Estimates from a network trained on simulations for known or invented materials (not first-principles results)

ML-HSE06 + SOC run on GaP0.125As0.875/Al0.6875In0.3125P (substrate: GaP0.75Sb0.25(001)) (remark: this method failed a lab check) finished: conduction band offset ΔEc (positive if lower in GaAs0.875P0.125) = -0.14 eV
ML-HSE06 + SOC run on Al0.9375In0.0625Sb/InP (substrate: InAs(001)) (remark: this method failed a lab check) finished: conduction band offset ΔEc (positive if lower in In0.0625Al0.9375Sb) = -0.93 eV
ML-HSE06 + SOC run on In0.1875Al0.125Ga0.6875As/ZnSe (substrate: InP(001)) (remark: this method failed a lab check) finished: conduction band offset ΔEc (positive if lower in In0.1875Al0.125Ga0.6875As) = 0.34 eV
ML-HSE06 + SOC run on Al0.5In0.5P/Zn0.75Mg0.25S0.5625Se0.4375 (substrate: GaAs(110)) (remark: this method failed a lab check) finished: conduction band offset ΔEc (positive if lower in In0.5Al0.5P) = -0.05 eV
ML-HSE06 + SOC run on InAs/Zn0.3125Mg0.6875S0.3125Te0.6875 (substrate: GaSb(001)) (remark: this method failed a lab check) finished: conduction band offset ΔEc (positive if lower in InAs) = 1.42 eV
ML-HSE06 + SOC run on Ga0.4375In0.5625As/Hg0.25Zn0.5Cd0.25Se (substrate: In0.125Al0.875As(001)) (remark: this method failed a lab check) finished: conduction band offset ΔEc (positive if lower in In0.5625Ga0.4375As) = -0.12 eV
ML-HSE06 + SOC run on GaSb/AlSb0.5625As0.4375 (substrate: InAs0.3125P0.6875(110)) (remark: this method failed a lab check) finished: conduction band offset ΔEc (positive if lower in GaSb) = 0.12 eV
ML-HSE06 + SOC run on In0.75Al0.25As0.625P0.375/In0.6875Al0.3125As0.125P0.875 on InAs(001) (remark: this method failed a lab check) finished: conduction band offset ΔEc (positive if lower in In0.75Al0.25As0.625P0.375) = 0.29 eV
ML-HSE06 + SOC run on GaP/Al0.4375Ga0.5625As0.3125P0.6875 (substrate: ZnSe(001)) (remark: this method failed a lab check) finished: conduction band offset ΔEc (positive if lower in GaP) = 0.02 eV
ML-HSE06 + SOC run on Ga0.6875In0.3125P/In0.625Al0.25Ga0.125As0.25P0.75 (substrate: GaAs(001)) (remark: this method failed a lab check) finished: conduction band offset ΔEc (positive if lower in In0.3125Ga0.6875P) = -0.13 eV
ML-HSE06 + SOC run on Ge0.1875Si0.8125/Ge0.25Si0.75 (substrate: Ge(110)) (remark: this method failed a lab check) finished: conduction band offset ΔEc (positive if lower in Si0.8125Ge0.1875) = 0.04 eV
ML-HSE06 + SOC run on Al0.75Ga0.25As0.875Sb0.125/Ge0.84375Si0.15625 (substrate: GaAs(110)) (remark: this method failed a lab check) finished: conduction band offset ΔEc (positive if lower in Al0.75Ga0.25As0.875Sb0.125) = -0.08 eV
ML-HSE06 + SOC run on Al0.5In0.5P/Al0.125Ga0.875As0.625P0.375 (substrate: GaAs(110)) (remark: this method failed a lab check) finished: conduction band offset ΔEc (positive if lower in In0.5Al0.5P) = 0.09 eV
ML-HSE06 + SOC run on Ge0.84375Si0.15625/Ge0.0625Si0.9375 (substrate: Ge(001)) (remark: this method failed a lab check) finished: conduction band offset ΔEc (positive if lower in Si0.15625Ge0.84375) = -0.74 eV
ML-HSE06 + SOC run on Ga0.8125In0.1875Sb/GaSb0.4375As0.5625 (substrate: InP(001)) (remark: this method failed a lab check) finished: conduction band offset ΔEc (positive if lower in In0.1875Ga0.8125Sb) = -0.31 eV
ML-HSE06 + SOC run on GaP0.75As0.25/AlSb0.25As0.75 (substrate: AlAs0.375P0.625(110)) (remark: this method failed a lab check) finished: conduction band offset ΔEc (positive if lower in GaAs0.25P0.75) = -0.63 eV